Predictions of a model fitted to DFT for possibly hypothetical materials (not first-principles results):

Mg2IrGa3 (space group Cmmm); ML-DFT-r2SCAN; ΔH_f -0.32 eV atom⁻¹